Estimates, from a fitted model

# ML-estimated thermal conductivity [W/(cm K)]; ML-estimated formation enthalpy per atom [eV/atom]; ML-estimated bulk modulus [GPa]; ML-estimated volume per atom [Å^3]; ML-estimated Young modulus [GPa]
Er2Yb2LuYSi6O21, 0.039 -3.54 151 12.7 188
Cs3AgS2 (P2_1/c), 0.0059 -1.08 16.4 39 17.2
KLa0.75Y0.25Ti2O6, 0.022 -3.36 144 12.3 217
Ag3P0.2As0.8S4, 0.0034 -0.16 45.8 22 35.1
InOsAs, 0.066 -0.07 146 18.4 157
SbPSe, 0.019 -0.14 30.0 25 42.0
Ir0.87Rh0.13, 1.3 0.00 336 14.1 502
Mg0.66Zn0.34WO4, 0.031 -2.45 155 11.0 163
SrMgC2O6, 0.031 -2.43 83 11.3 102
KGaTe2, 0.013 -0.82 19.9 32 29.5
LiCdBi, 0.025 -0.31 39.4 26 49.8
BeGeAs2, 0.37 -0.21 78 19.6 128
NaGaSe2, 0.016 -1.02 30.9 24 36.8
ZnSnP0.31As1.69, 0.025 -0.25 63 25 84
K2YSmF8, 0.026 -4.01 58 15.3 67
Eu2Te3, 0.014 -1.57 42.0 32 48.4
Cs2CdGeO4, 0.014 -1.84 50 19.7 47.5
Cu3TaO3.5Se0.5, 0.012 -1.51 92 13.3 77
Pr3Cu3Sb4, 0.020 -0.88 76 23 112
Sc0.03Al0.97N (P63mc), 0.39 -1.65 200 10.6 295
Na9S3N7, 0.027 -0.42 29.6 16.6 45.8
CuRh2Se1.07Te2.93, 0.037 -0.39 83 22 65
TeP2Pb2O10, 0.015 -1.91 66 13.8 76
Sr3Rb3PF14, 0.010 -3.61 41.0 16.5 41.8